| Formula | Space group | Case | Method | Remark | Result |
|---|---|---|---|---|---|
| Al0.25Ga0.75P0.3125Sb0.6875/In0.375Al0.625As0.8125Sb0.1875 on AlSb(001) | - | - | ML-HSE06+SOC | this method failed a lab check | band offset CBM(In₀.₃₇₅Al₀.₆₂₅As₀.₈₁₂₅Sb₀.₁₈₇₅) − CBM(Al₀.₂₅Ga₀.₇₅P₀.₃₁₂₅Sb₀.₆₈₇₅) -0.07 eV |
| technetium antimonide (TcSb) | P2₁3 | - | ML-r2SCAN meta-GGA | - | m_e* 2.15 m₀ |
| BaBe2Si2O7 | Pmn21 | K on Ba's site | ML-HSE06 hybrid DFT | further charges may be stable | ε(0/-1) − E_v 0.72 eV |
| Bi(0001) on BeO(10−10) (wurtzite structure) | - | - | ML-r²SCAN+rVV10 with HSE06 band edges | - | Schottky barrier height for electrons 5.29 eV |
| amorphous Si₀.₆₉La₀.₁₅B₀.₁₆O₁.₅₅₆N₀.₁₉₂ | - | - | ML-r²SCAN with HSE06's shift | a learned potential made the glass; this method failed a lab check | predicted optical band gap E_g from the Tauc plot 5.91 eV |
| a-SiO₂/a-HfO₂ heterostructure with a ternary oxide interlayer of 75 cation% B and 25 cation% W | - | - | ML-r2SCAN meta-GGA | a learned potential made the glass; this method failed a lab check; the HfO2 is largely crystalline | threshold voltage shift -0.197 V |
| Ti₄MnAl₃Pd₃Ru | Pnma | (013) surface plane | ML-r2SCAN meta-GGA | - | workfunction 4.37 eV |
| matlockite-type BaHBr(001) with a half-Heusler HoNiSb(110) overlayer | - | - | ML-r²SCAN+rVV10 with HSE06 band edges | 4f levels left out | band offset VBM(HoNiSb) − VBM(BaHBr) 3.01 eV |
| P-3m1 Mg3Sb2(0001) on P63/mmc MoSe2(0001) | - | - | ML-r²SCAN+rVV10 | this method failed a lab check | ideal work of separation 0.43 J/m² |
| K₃VO₃Se | P2₁/m | v_V | ML-DD-RSH-CAM | further charges may be stable | ε(+1/0) − E_v 3.65 eV |
| BeAl2GeAs4 | P-42m | - | ML-r2SCAN meta-GGA | - | modulus of elasticity in shear 50 GPa |
| rubidium protactinium telluride (Rb₃PaTe₄) | P2/c | - | ML-HSE06 hybrid DFT | - | predicted VBM–CBM gap 1.78 eV |